README: all listed values are machine-learned estimates of what the stated method would give and should not be cited as calculations or measurements. Some random noise has been added.

Modelling one W atom in an interstitial position adjacent to one Au atom in an interstitial position in Ge (Fd-3m) with ML-HSE06, one finds that the binding energy (neutral pair relative to its separate neutral parts, positive if bound) is 0.9 eV.
ML-HSE06 predicts the neutral complex binding energy for the As_Si substitutional defect paired with Al at an interstitial site at nearest-neighbour distance in SiGe (F-43m) to be 0.3 eV.
We report the ML-HSE06 neutral-pair binding energy for the 1NN complex of substitutional In on the Ge site with Na on a host lattice site in germanium as 0.5 eV.
The ML-HSE06 prediction for the pair binding energy (energy of the isolated neutral defects minus that of the neutral pair) of a single Be atom replacing Ge and Ni on a host lattice site in adjacent positions in the Ge (Fd-3m) lattice is 0.2 eV.
For reference, the ML-HSE06 pair binding energy (neutral charge states, negative if unbound) for SiGe (F-43m) with the N_Ge substitutional defect sitting right next to Au occupying one Ge site is 1.2 eV.
For the incremental binding energy (separate cluster and interstitial minus the combined complex, all neutral) for the vacancy-dopant cluster N2V in Si after capturing an extra Nb atom between lattice sites, the ML-HSE06 value is 2.3 eV.
Using ML-HSE06, we find that the defect-defect binding energy for the nearest-neighbour pair of one Sr atom in place of a host Ge atom and Cu occupying one Ge site in germanium (remark: all defects neutral) is 1.93 eV.
